At the ML-r2SCAN+rVV10 level, amorphous boron silicon oxynitride (Si/(B+Si) = 0.22, N/(N+O) = 0.5) (remark: a learned potential made the glass) shows a density of 2.15 g/cm³.